Machine-learning estimates, not calculations

Calculations on interstitial H next to interstitial Ni in wurtzite GaN (space group P63mc) with ML-estimated HSE06 (remark: shallow levels aren't counted) yield a +2/+1 level, VBM-referenced of 1.01 eV.

Calculations on Au interstitial, q = +1 in HfO2 (space group P21/c) (monoclinic) with surrogate r2SCAN yield an energy barrier for diffusion (excluding formation) of 2.34 eV.